Rough figures, taken from calculations and perturbed at random

HfSiO4 (I41/amd), nearest-neighbour configuration of the F-on-O substitution and F occupying one O site
functional: approximate HSE06
binding energy (positive if they attract) (Fermi level at mid-gap): -0.44 eV

polar orthorhombic HfO2, La at a site normally held by Hf in the first coordination shell of C substituting for O
functional: approximate HSE06
remark: the host may rearrange around C_O–La_Hf(+5); C_O–La_Hf(+5) may not be converged
thermodynamic +5/+1 level above the valence band: 2.28 eV

diamond-cubic Ge (Fd-3m), complex of a Ge vacancy and a H_i interstitial
functional: approximate HSE06
E(-2/-3) − E_VBM: 0.07 eV

ZnSe (F-43m), S_Se–V_Se complex, q = +2, zinc-blende
functional: approximate HSE06
migration barrier (in all three dimensions): 2.32 eV